Machine-learning estimates, not calculations

Crystal; Functional; Remark; Work of separation [J m-2]
film of SnSb2Te4(0001) on Ag3PSe4(110); ML-predicted r²SCAN+rVV10; -; 0.24
film of Ni2Ge(001) on Sr2NBr(0001); ML-predicted r²SCAN+rVV10; this method failed a lab check: work of separation; 0.76
film of tetragonal MoO2(001) on Co2MnSn(111); ML-predicted r²SCAN+rVV10; -; 2.72
film of YAg(100) on tetragonal ZrO2(001); ML-predicted r²SCAN+rVV10; this method failed a lab check: work of separation; 2.82
R-3m RbDyO2(0001) on Pa-3 ZnSe2(110); ML-predicted r²SCAN+rVV10; -; 0.44
Li(110)/Si-terminated CoSi(111) (FeSi structure) stack; ML-predicted r²SCAN+rVV10; this method has passed no lab check, and failed one on pairs that react; 2.6
film of Cu3Ge(100) on ScGe(010); ML-predicted r²SCAN+rVV10; -; 2
film of Nb3B2(100) on Cu(110); ML-predicted r²SCAN+rVV10; -; 3.55
Zn(0001)/SrF2(110) (fluorite structure) stack; ML-predicted r²SCAN+rVV10; this method failed a lab check: a work of adhesion's change between two substrates; 0.37
film of tetragonal MoO2(100) on fcc Co(110); ML-predicted r²SCAN+rVV10; -; 1.83
film of LaRh(010) on FeP2(101); ML-predicted r²SCAN+rVV10; this method failed a lab check: work of separation; 2.9
Fm-3m Ir2P(100) on F-43m ScPdSb(100); ML-predicted r²SCAN+rVV10; this method failed a lab check: work of separation; 3.35
film of Bi2OS2(001) on K2PtCl4(111); ML-predicted r²SCAN+rVV10; -; 0.22
R-3c Al2O3(01-12) on P21/c Sr2B2O5(101); ML-predicted r²SCAN+rVV10; -; 0.8
film of NiSb(10-11) on IrAs3(100); ML-predicted r²SCAN+rVV10; this method failed a lab check: work of separation; 1.98
K(110)/HfO2(111) (baddeleyite structure) stack; ML-predicted r²SCAN+rVV10; this method failed a lab check: a work of adhesion's change between two substrates; 0.6
film of TaC(100) on PaAs2(001); ML-predicted r²SCAN+rVV10; -; 1.08
film of PdGa(100) on Ta2C(10-10); ML-predicted r²SCAN+rVV10; -; 4.28
film of Sr(0001) on LuIr2(110); ML-predicted r²SCAN+rVV10; -; 2.71
film of TbHg(110) on InSb(110); ML-predicted r²SCAN+rVV10; this method failed a lab check: work of separation; 1.46
Y(0001)/Sc-terminated ScB2(0001) (aluminium diboride structure) stack; ML-predicted r²SCAN+rVV10; this method has passed no lab check, and failed one on pairs that react; 2.37
film of Pa(101) on trigonal La2O3(0001); ML-predicted r²SCAN+rVV10; this method failed a lab check: work of separation; 2.12
Sn(100)/Si-terminated La2SiO5(010) (X1 oxyorthosilicate structure) stack; ML-predicted r²SCAN+rVV10; this method failed a lab check: a work of adhesion's change between two substrates; 0.47
film of MoP(10-10) on VIr3(110); ML-predicted r²SCAN+rVV10; -; 4.16